These calculated values have been blurred a little, so none is exact

| Formula | Space group | System | Theory | Remark | Result |
|---|---|---|---|---|---|
| zircon-type HfSiO₄ | - | Al_Si–Si_Hf | approximate DFT-HSE06 | Al_Si–Si_Hf can rearrange into a lower defect | complex binding energy for neutral pair from neutral constituents (energy released on pairing) 0.96 eV |
| theta-Al2O3 | C2/m | Hf on Al's site next to Si on Al's site | approximate DFT-HSE06 | - | complex binding energy for Fermi energy at mid-gap (energy released on pairing) -0.38 eV |
| monoclinic HfO2 | P21/c | C on O's site next to interstitial H | approximate DFT-HSE06 | - | complex binding energy for Fermi energy at the conduction band edge (energy released on pairing) -0.17 eV |
| AlAs | - | C_As–C_As | approximate DFT-HSE06 | - | complex binding energy for neutral pair from neutral constituents (energy released on pairing) -0.5 eV |